Machine-learning estimates, not calculations

Compound	Method	Remark	Interfacial work of separation [J/m²]
Ce (001)/C (111) (diamond type) interface	ML-estimated r2SCAN+rVV10	this method failed its lab check	2.12
cubic HfO2 (111) on orthorhombic Pb3O4 (110)	ML-estimated r2SCAN+rVV10	-	0.7